Estimated by a model fitted to DFT

- Ag(001) coating on IrSi(011): surrogate r²SCAN+rVV10 (remark: this method has passed no lab check, and failed one on pairs that react) work of separation W_sep 2.3 J/m^2
- Pnma SrZrO3(010)/I4/mmm Ba2ZrO4(001) interface: surrogate r²SCAN+rVV10 work of separation W_sep 2.7 J/m^2
- Pm-3m YMg(100)/I4_1/a BaMoO4(001) interface: surrogate r²SCAN+rVV10 (remark: this method failed a lab check: work of separation) work of separation W_sep 2.5 J/m^2
- I4/mmm Pt2Si(100) on Pm-3m ScF3(110): surrogate r²SCAN+rVV10 (remark: this method failed a lab check: work of separation) work of separation W_sep 0.4 J/m^2
- Pnma NiSi(001)/P-42_1c Pd4S(001) interface: surrogate r²SCAN+rVV10 work of separation W_sep 4.2 J/m^2
- Pm-3m Ba3SnO(111)/P4/nmm BiOI(001) interface: surrogate r²SCAN+rVV10 (remark: this method failed a lab check: work of separation) work of separation W_sep 0.8 J/m^2
- Fm-3m Th(111) on F-43m ZrCoBi(100): surrogate r²SCAN+rVV10 (remark: this method failed a lab check: work of separation) work of separation W_sep 2.5 J/m^2
- Pm-3n Mo3Si(111)/P6_3/mmc Re(0001) interface: surrogate r²SCAN+rVV10 work of separation W_sep 4.7 J/m^2
- P-421m BaSe3(100) on F-43m InP(111)A: surrogate r²SCAN+rVV10 work of separation W_sep 1 J/m^2
- Cmcm HfGe2(010)/P2_1/m ZrTe3(001) interface: surrogate r²SCAN+rVV10 work of separation W_sep 1.2 J/m^2
- P4_2/nmc ZrO2(100)/Fm-3m PbS(110) interface: surrogate r²SCAN+rVV10 work of separation W_sep 0.7 J/m^2
- Ccce AuSn4(001)/Pm-3m ScAl3(111) interface: surrogate r²SCAN+rVV10 work of separation W_sep 1.5 J/m^2